A machine-learned model estimated all of the following values to approximate the stated functional; they are not calculations or measurements. Some random noise has been added.

The ML-estimated HSE06 functional places the binding energy (positive if they attract) (between neutral defects) for the Mo_i–N_i center in C-type O3Sc2 at about 5.2 eV.
Note that the ML-estimated HSE06 E_bind for neutral defects (positive if bound) for Te on O's site next to interstitial H in α-Al2O3 (R-3c) is -0.2 eV.
The ML-estimated HSE06 data give the binding energy (positive if they attract) (between neutral defects) for a vacancy of N next to interstitial Sc in beta-Si3N4 (P63/m) as about 2.4 eV.
In this work, the binding energy (positive if they attract) (between neutral defects) for a Ta substitutional on B paired with an Al interstitial in c-boron nitride at the ML-estimated HSE06 level is about -0.01 eV.
We report the ML-estimated HSE06 binding energy (energy cost of separating the pair) for neutral defects for Ta at an interstitial site complexed with Ag at an interstitial site in α-tin(II) oxide as 0.3 eV.
Next is interstitial Na next to interstitial Zr in zinc-blende InP (F-43m), where ML-estimated HSE06 puts the E_bind for neutral pair from neutral constituents (isolated defects minus complex) at 0.78 eV.
The binding energy (positive if they attract) (between neutral defects) for Si substituting for Al next to Re substituting for Al in AlN, according to ML-estimated HSE06, is about 0.9 eV.
Result for the In(Mg)–Cᵢ center in magnesium oxide (MgO), ML-estimated HSE06 level, association energy (energy cost of separating the pair) for neutral defects: 4.2 eV.
ML-estimated HSE06 E<sub>bind</sub> (positive = bound) for neutral defects for the (Cd<sub>Si</sub>–H<sub>N</sub>) defect complex in β-silicon nitride: 3.9 eV.
The complex binding energy (energy released on pairing) for neutral defects obtained with ML-estimated HSE06 for a complex of a Li atom occupying an Al lattice site and the B interstitial in wurtzite aluminum nitride (No. 186) is 6.8 eV.
In ML-estimated HSE06, the E<sub>bind</sub> (neutral defects, energy released on pairing) associated with a Br substitutional on As next to vanadium at an interstitial site in cubic boron arsenide (F-43m) is 1.36 eV.
